1. monoclinic Gd3BC2 [C2/m, no. 12]: ML-r2SCAN cohesive energy Ec 6.00 eV/atom
2. hexagonal Li3CuSbO8 [P-6m2, no. 187]: ML-r2SCAN+rVV10 cohesive energy Ec 3.95 eV/atom
3. monoclinic BaCa3Ge2 [P21/m, no. 11]: ML-r2SCAN cohesive energy Ec 3.36 eV/atom
4. orthorhombic Gd2MgO4 [Cmce, no. 64]: ML-r2SCAN cohesive energy Ec 6.45 eV/atom
5. triclinic Mn8Fe2Ni5Sn2Pd3 [P1, no. 1]: ML-r2SCAN cohesive energy Ec 4.08 eV/atom
6. rhombohedral Ca2PtAl [R3m, no. 160]: ML-r2SCAN+rVV10 cohesive energy Ec 4.28 eV/atom
7. monoclinic AcW4Mo2N9 [C2/c, no. 15]: ML-r2SCAN cohesive energy Ec 6.27 eV/atom
8. hexagonal Ca6TaNb9Al9Au3 [P63/mmc, no. 194]: ML-r2SCAN cohesive energy Ec 4.65 eV/atom